# Surrogate-model predictions for possibly hypothetical materials

Q: What does ML-DFT (r2SCAN) give for tetragonal Y₃InS₆ (I4̄m2, tetragonal)?
A: The electron polaron binding is 52 meV.

Task: estimate the ML-DFT (r2SCAN) result for RbZn2(GaO3)Br2 (R32).
Answer: electron polaron binding 83 meV